Surrogate-model predictions

With ML-predicted HSE06, we obtain for the K-Mo pair (K_{i}–Mo_{Zn}) in zinc oxide (ZnO) a binding energy (positive if they attract) (Mo_Zn(+1) + K_i(+1) + e⁻ → Mo_Zn–K_i(+1)) of -0.14 eV.